# Learned estimates of DFT results for possibly hypothetical materials (not calculations)

## rhombohedral K6CoF8 (R-3m)
ML-r2SCAN+U shifted to the HSE06 gap results
birefringence at long wavelengths: 0.003

## monoclinic MoCaMgF7 (P21/c)
ML-r2SCAN+U shifted to the HSE06 gap results
birefringence at long wavelengths: 0.014

## Tb2GeGa2O8 (Pbcn)
ML-r2SCAN shifted to the HSE06 gap results
birefringence at long wavelengths: 0.023

## CsSrPuO4 (I4mm)
ML-r2SCAN shifted to the HSE06 gap results
birefringence at long wavelengths: 0.09

## Mg15Sc4Sn3Te18Se6 (C2/c)
ML-r2SCAN+rVV10 shifted to the HSE06 gap results
birefringence at long wavelengths: 0.10

## monoclinic Ca3MgBi4As4O20 (C2)
ML-r2SCAN shifted to the HSE06 gap results
birefringence at long wavelengths: 0.05

## C20H10CoN12 (P-1)
ML-r2SCAN shifted to the HSE06 gap+SOC results
birefringence at long wavelengths: 0.3

## trigonal K2HfI6 (P-31m)
ML-r2SCAN+rVV10 shifted to the HSE06 gap results
birefringence at long wavelengths: 0.014

## orthorhombic Sr3WN4 (Pnma)
ML-r2SCAN shifted to the HSE06 gap results
birefringence at long wavelengths: 0.03

## orthorhombic Ca4MnTaO8 (Cmmm)
ML-r2SCAN+U shifted to the HSE06 gap results
birefringence at long wavelengths: 0.07

## rhombohedral CaGeTe2 (R-3m)
ML-r2SCAN shifted to the HSE06 gap results
birefringence at long wavelengths: 0.15

## triclinic SbH15C4S4N8O2 (P-1)
ML-r2SCAN+rVV10 shifted to the HSE06 gap results
birefringence at long wavelengths: 0.26